Estimates for ideal, clean interfaces

ML-r2SCAN+rVV10 predicts that P-62m TaN(10-11) with a P6/mmm AlB2(0001) overlayer has a work of separation of 2.9 J/m². ML-r2SCAN+rVV10 predicts that Fm-3m NaCl(100) with a Fd-3m ZrMo2(110) overlayer (remark: this method failed a lab check: work of separation) has a work of separation of 0.8 J/m². ML-r2SCAN+rVV10 predicts that Pbam Y4C5(110) with a Fm-3m HfN(100) overlayer has a work of separation of 2 J/m². ML-r2SCAN+rVV10 gives Fm-3m Li2S(110) with a Pm-3m TiIr3(100) overlayer (remark: this method failed a lab check: work of separation) a work of separation of 1.7 J/m². ML-r2SCAN+rVV10 gives Pnma YScO3(100) with a R-3c LaAlO3(11-20) overlayer a work of separation of 3.4 J/m². ML-r2SCAN+rVV10 predicts that Im-3m Ta(100) with an Im-3m V(110) overlayer has a work of separation of 4.5 J/m². ML-r2SCAN+rVV10 gives Al(111) on OsO2(101) (rutile structure) (remark: this method has passed no lab check, and failed one on pairs that react) a work of separation of 3.3 J/m². ML-r2SCAN+rVV10 gives I4/mmm Sr2TiO4(110) with an I-42d CuAlSe2(101) overlayer a work of separation of 1.5 J/m².